At the ML-r2SCAN level, the (10-10) surface of MoC [P63mc] shows an adsorption energy E_ads of H at the r2SCAN level of -1.19 eV.

According to ML-RPBE, trigonal La2YCo4TeS8(11-20) surface [P3m1, no. 156] has a H adsorption energy (RPBE) of -0.16 eV.

At the ML-RPBE level, hexagonal Cu2HfGe(11-20) surface [P6_3/mmc, no. 194] shows a H adsorption energy (RPBE) of -0.49 eV.

According to ML-RPBE, trigonal FeRuRh6(2-1-12) surface [P312, no. 149] has a H adsorption energy (RPBE) of -0.48 eV.

According to an ML model of the study of adsorption in HSE06+D4 (starting from r²SCAN's structures), tetragonal Cd2MgCu2(201) surface [P4/mbm, no. 127] has a fluorine adsorption energy E_ads at the HSE06-D4 level of -1.51 eV.

According to an ML model of the study of adsorption in HSE06 (starting from r²SCAN's structures), hexagonal Hf3TaN2(10-10) surface [P6_3/mmc, no. 194] has an adsorption energy E_ads of HCOO calculated with the HSE06 hybrid functional of -3.82 eV.

At the ML-RPBE level, cubic Zr2TcRu(110) surface [Fm-3m, no. 225] shows a H adsorption energy (RPBE) of -1.01 eV.

At the ML-r2SCAN level, monoclinic Sc4Ta6Mo6InGeC9(001) surface [Cm, no. 8] shows a DFT-r2SCAN OH adsorption energy of -1.60 eV.

At the ML-RPBE level, a (031) slab of orthorhombic strontium trisulfide (SrS3) [Aea2, no. 41] shows a H adsorption energy (RPBE) of 0.35 eV.

At the ML model of the study of adsorption in HSE06 (starting from r²SCAN's structures) level, tetragonal AgPb2Zn2GaW2O12(112) surface [I4_1/acd, no. 142] shows an adsorption energy E_ads of CO calculated with the HSE06 hybrid functional of -0.54 eV.

At the ML-RPBE level, tetragonal Ta3Mo2Sb2(001) surface [I4/mmm, no. 139] shows a Cl adsorption energy (RPBE) of 0.40 eV.

According to ML-r2SCAN, orthorhombic Pt3Se(112) surface [Cmcm, no. 63] has a DFT-r2SCAN CO adsorption energy of -1.95 eV.

At the ML model of the study of adsorption in HSE06 (starting from r²SCAN's structures) level, orthorhombic MgTi4P2N3(001) surface [Immm, no. 71] shows an adsorption energy E_ads of Cl at the HSE06 level of -1.02 eV.

According to ML-r2SCAN, orthorhombic ZrMn4Si8(011) surface [Fmmm, no. 69] has an adsorption energy E_ads of S at the r2SCAN level of -1.76 eV.

At the ML-RPBE level, orthorhombic Na4Ag2AsP(120) surface [Amm2, no. 38] shows a RPBE adsorption energy of CO of -0.21 eV.

At the ML model of the study of adsorption in HSE06 (starting from r²SCAN's structures) level, orthorhombic Bi3GaO(100) surface [Pnma, no. 62] shows an adsorption energy E_ads of CO calculated with the HSE06 hybrid functional of -0.06 eV.